ML-r²SCAN predicts that hexagonal C2 Ge1 In1 Sc4 (space group P-6m2) has a bulk modulus of 100 GPa.